{"compound": "amorphous Si41Sc31Y28 oxynitride with 7% N", "method": "an ML model of a learned potential", "density [g/cm³]": 3.70}
{"compound": "amorphous Si0.85La0.1Ti0.05O0.995N0.636", "method": "an ML model of a learned potential", "density [g/cm³]": 3.12}
{"compound": "amorphous Ge18Mg8Se74", "method": "an ML model of a learned potential", "density [g/cm³]": 3.93}
{"compound": "amorphous 40.7Al2O3–22Y2O3–37.4SiO2 (mol%)", "method": "an ML model of a learned potential", "density [g/cm³]": 3.45}